- C6H8Li2O10S2 (P-1): ML-r2SCAN+rVV10 conduction-band effective mass 7 m_0
- Sr3LaAlCo5O14 (C2): ML-r2SCAN+U conduction-band effective mass 5 m_0
- K4TeSe (P4/mmm): ML-r2SCAN+rVV10 conduction-band effective mass 0.4 m_0
- CuCoPtS4 (Imma): ML-r²SCAN conduction-band effective mass 0.5 m_0
- SbTeSe (P-1): ML-r2SCAN+rVV10 conduction-band effective mass 0.22 m_0
- CdAgF5 (P2_1/c): ML-r²SCAN conduction-band effective mass 4 m_0
- Cs3AgO2 (Pnnm): ML-r2SCAN+rVV10 conduction-band effective mass 0.9 m_0
- C18H24Cl2O4Pd (P-1): ML-r2SCAN+rVV10 conduction-band effective mass 12 m_0
- Bi2ZnO4 (Fd-3m): ML-r2SCAN+rVV10 conduction-band effective mass 0.5 m_0
- K2SiP2 (Pnma): ML-r2SCAN+rVV10 conduction-band effective mass 0.9 m_0
- RbAgNiCl4 (P2_1/m): ML-r2SCAN+U+rVV10 conduction-band effective mass 12 m_0
- CuSc3O5 (C2/m): ML-r²SCAN conduction-band effective mass 1.5 m_0
- Ag20H23C4N13O5 (P2_1): ML-r2SCAN+rVV10 conduction-band effective mass 0.6 m_0
- Er7RhBr12 (R-3): ML-r2SCAN+rVV10 conduction-band effective mass 3 m_0
- K2PrI5 (Pnma): ML-r2SCAN+rVV10 conduction-band effective mass 1.7 m_0
- Ti2NbAlTl2O9 (C222_1): ML-r2SCAN+rVV10 conduction-band effective mass 1.2 m_0
- AcBrO2 (P2/c): ML-r2SCAN+U conduction-band effective mass 0.6 m_0
- Sr3(SH)4S (C2): ML-r²SCAN conduction-band effective mass 0.7 m_0
- NpBr2F (R3m): ML-r2SCAN+rVV10 conduction-band effective mass 14 m_0
- Na2SiP2 (Ibam): ML-r²SCAN conduction-band effective mass 0.7 m_0
- C4H5KO2 (C2/c): ML-r2SCAN+rVV10 conduction-band effective mass 4 m_0
- Y3Mn3N5 (P-1): ML-r²SCAN conduction-band effective mass 1.7 m_0
- MgIn4S7 (Pmn2_1): ML-r²SCAN conduction-band effective mass 0.3 m_0
- RaB2H4N4 (I4_1/amd): ML-r²SCAN conduction-band effective mass 0.5 m_0